| Crystal | Functional | Remark | Mass density ρ_m [g/cc] |
|---|---|---|---|
| glassy (Al2O3)0.815(HfO2)0.148(Ta2O5)0.037 | ML-r2SCAN+rVV10 | a learned potential made the glass | 4.17 |
| amorphous Ta63Al37 oxide | ML-r2SCAN+rVV10 | a learned potential made the glass | 6.37 |